* LaRu₂ on a GaSb(001) substrate: ML-r2SCAN with HSE06 band edges (remark: this method failed a lab check) n-type Schottky barrier 0.11 eV
* rhombohedral HgMgTe₂ [R3m], temperature: 300: ML-r2SCAN isotropic average of the lattice thermal conductivity tensor at 300 K without isotopic disorder (phonon Boltzmann equation, r2SCAN meta-GGA) 1.75 W/m·K